Estimated by a model fitted to DFT

| Crystal | Method | Remark | Work of separation [J/m²] |
|---|---|---|---|
| Pnma HfSi(210)/P6_3/mmc Pt2B(0001) | ML-predicted r2SCAN+rVV10 | - | 3.66 |
| Fd-3m ZrW2(110)/Fm-3m HfB12(110) | ML-predicted r2SCAN+rVV10 | - | 6.89 |
| P63/mmc Hf2S(0001) on Pbcm TlF(100) | ML-predicted r2SCAN+rVV10 | this method failed a lab check: work of separation | 0.88 |
| P4/mmm MnPd(001)/Fm-3m DyH2(110) | ML-predicted r2SCAN+rVV10 | - | 1.99 |